Estimated by a model fitted to DFT

| Formula | Symmetry | System | Functional | Remark | Result |
|---|---|---|---|---|---|
| monoclinic hafnium oxide | P21/c, #14 | W dopant on a Hf site next to an interstitial C atom | surrogate DFT-HSE06 | shallow levels aren't counted | double donor level (2+/1+) above Ev 2.78 eV |
| monoclinic zirconia | P21/c, #14 | Si dopant on a Zr site next to an interstitial Co atom | ML-predicted DFT-HSE06 | shallow levels aren't counted | triple donor level (3+/2+) above Ev 1.4 eV |
| α-quartz SiO2 | P3221 | B on Si's site next to Te on O's site | estimated DFT-HSE06 | - | binding energy Eb for neutral pair from neutral constituents (isolated defects minus complex) 3.08 eV |
| diamond-cubic carbon | - | migration of the Sc interstitial, q=+1 | ML-DFT-HSE06 | - | migration barrier 2.48 eV |